Approximate values from a learned model for materials that may not exist.

When Sr7Ca3Nb2Mo2Pt12 (Pmmm, no. 47) is calculated with ML-GGA-PBEsol, the room-temperature resistivity is 35.1 uOhm cm. We ran ML-r2SCAN+U on Ta2Fe2NiSb4O13 (C2/m, no. 12) (remark: without LO-TO splitting) and found that its top zone-centre optical mode is 827 cm^-1.